Surrogate-model predictions

Im-3m Ta(110) on Pm-3m BaZrO3(100) / ML-predicted r²SCAN+rVV10 (remark: this method failed a lab check: work of separation) / W_sep: 1.9 J/m2
TaP(103) (I4_1md)/HfB2(10-11) (P6/mmm) junction / ML-predicted r²SCAN+rVV10 / W_sep: 2.83 J/m2
P-6m2 ZrTe(10-10) on I4/mcm CuAl2(101) / ML-predicted r²SCAN+rVV10 / W_sep: 0.82 J/m2
AuZn(110) (Pm-3m)/MgSc2S4(110) (Fd-3m) junction / ML-predicted r²SCAN+rVV10 (remark: this method failed a lab check: work of separation) / W_sep: 0.9 J/m2
Pm-3m SrTl(111) on Pnma TiB(101) / ML-predicted r²SCAN+rVV10 / W_sep: 2.22 J/m2
Bi2O3(10-1) (P2_1/c)/Si(110) (Fd-3m) junction / ML-predicted r²SCAN+rVV10 / W_sep: 0.88 J/m2
Sb2Te2Se(0001) (R-3m)/BP(111)B (F-43m) junction / ML-predicted r²SCAN+rVV10 / W_sep: 0.36 J/m2
Im-3m Ta(110) on Fm-3m BaO(100) / ML-predicted r²SCAN+rVV10 (remark: this method failed a lab check: work of separation) / W_sep: 1.61 J/m2
MgS(100) (Fm-3m)/Bi2O2Se(101) (I4/mmm) junction / ML-predicted r²SCAN+rVV10 / W_sep: 0.39 J/m2
Au(100) (Fm-3m)/VFeSb(100) (F-43m) junction / ML-predicted r²SCAN+rVV10 (remark: this method failed a lab check: work of separation) / W_sep: 2.67 J/m2
YbHg(110) (Pm-3m)/TiGa3(112) (I4/mmm) junction / ML-predicted r²SCAN+rVV10 / W_sep: 2.11 J/m2
Zr(0001) on monoclinic tungsten trioxide-type WO3(010) / ML-predicted r²SCAN+rVV10 (remark: this method failed a lab check: a work of adhesion's change between two substrates) / W_sep: 3.54 J/m2
P63/mmc AlTi4N3(0001) on Pa-3 RuTe2(111) / ML-predicted r²SCAN+rVV10 (remark: this method failed a lab check: work of separation) / W_sep: 3.22 J/m2
CdZnTe2(100) (P-4m2) [zincblende (110)]/KCl(110) (Fm-3m) junction / ML-predicted r²SCAN+rVV10 / W_sep: 0.5 J/m2
CdTe(110) (F-43m)/RbAu(110) (Pm-3m) junction / ML-predicted r²SCAN+rVV10 / W_sep: 0.55 J/m2
ScPt(110) (Pm-3m)/ThP(100) (Fm-3m) junction / ML-predicted r²SCAN+rVV10 / W_sep: 1.66 J/m2
ZnV2O6(001) (C2/m)/ScAlN2(110) (Pmc2_1) [wurtzite (10-10)] junction / ML-predicted r²SCAN+rVV10 / W_sep: 2.11 J/m2
HfN(100) (Fm-3m)/BeO(11-20) (P6_3mc) junction / ML-predicted r²SCAN+rVV10 (remark: this method failed a lab check: work of separation) / W_sep: 2.56 J/m2
LaZn5(10-10) (P6/mmm)/V3B2(110) (P4/mbm) junction / ML-predicted r²SCAN+rVV10 / W_sep: 3.68 J/m2
I4/mmm NbPd3(001) on P4/mmm MnIr(112) / ML-predicted r²SCAN+rVV10 / W_sep: 4.41 J/m2
Zr5Te4(110) (I4/m)/ZrW2(100) (Fd-3m) junction / ML-predicted r²SCAN+rVV10 / W_sep: 2.31 J/m2
P-6m2 MoC(10-10) on F-43m InP(111)B / ML-predicted r²SCAN+rVV10 (remark: this method failed a lab check: work of separation) / W_sep: 2.13 J/m2
ZrTe3(001) (P2_1/m)/AlAs(110) (F-43m) junction / ML-predicted r²SCAN+rVV10 (remark: this method failed a lab check: work of separation) / W_sep: 0.42 J/m2
Pnma SrHfO3(010) on Ibam SiSe2(110) / ML-predicted r²SCAN+rVV10 / W_sep: 0.35 J/m2